ML estimates for known or invented materials (not simulated directly):

At the ML-r2SCAN+rVV10 level, ZnCd4Te5 [I-4] (temperature: 300) shows a lattice contribution to the thermal conductivity at room temperature (directional average, single isotope per element, r2SCAN + BTE) of 4 W m-1 K-1.

According to ML-r2SCAN, the zinc lanthanum selenide Zn₃La₂Se₆ [C2, monoclinic] (temperature: 300) has a lattice contribution to the thermal conductivity at room temperature (directional average, single isotope per element, r2SCAN + BTE) of 1.0 W m-1 K-1.

According to ML-r2SCAN+rVV10, the potassium gold titanium telluride K₂Au₂TiTe₄ [C222, orthorhombic] has a lattice contribution to the thermal conductivity at room temperature (directional average, single isotope per element, r2SCAN + BTE) of 0.4 W m-1 K-1.

At the ML-r2SCAN level, RbNa4InSe5S [P-1] shows a lattice contribution to the thermal conductivity at room temperature (directional average, single isotope per element, r2SCAN + BTE) of 0.6 W m-1 K-1.

At the ML-r2SCAN+rVV10 level, the strontium vanadium zinc nitride SrV₂Zn₅N₇ [P1̄, triclinic] shows a lattice contribution to the thermal conductivity at room temperature (directional average, single isotope per element, r2SCAN + BTE) of 4 W m-1 K-1.

According to ML-r2SCAN, ZnInAlAs₂Te [Cm, monoclinic] (temperature: 300) has a lattice contribution to the thermal conductivity at room temperature (directional average, single isotope per element, r2SCAN + BTE) of 12 W m-1 K-1.

According to ML-r2SCAN, Al2Cd4CuBiTe8 [C2/m] has a lattice contribution to the thermal conductivity at room temperature (directional average, single isotope per element, r2SCAN + BTE) of 1.1 W m-1 K-1.

According to ML-r2SCAN+rVV10, Y3AgSiS7 [P63] has a lattice contribution to the thermal conductivity at room temperature (directional average, single isotope per element, r2SCAN + BTE) of 2.0 W m-1 K-1.

At the ML-r2SCAN level, the aluminum titanium oxide Al₂TiO₅ [P1̄, triclinic] (temperature: 300) shows a lattice contribution to the thermal conductivity at room temperature (directional average, single isotope per element, r2SCAN + BTE) of 14 W m-1 K-1.

According to ML-r2SCAN+rVV10, BiSiS3 [R-3] (at 300 K) has a lattice thermal conductivity without isotope scattering of 3.1 W m-1 K-1.

At the ML-r2SCAN level, Ac₂HPO₂ [Pbcm, orthorhombic] shows a lattice contribution to the thermal conductivity at room temperature (directional average, single isotope per element, r2SCAN + BTE) of 5 W m-1 K-1.

According to ML-r2SCAN+rVV10, the yttrium scandium sulfide Y₃ScS₆ [R3̄, rhombohedral] (at 300 K) has a lattice thermal conductivity without isotope scattering of 5 W m-1 K-1.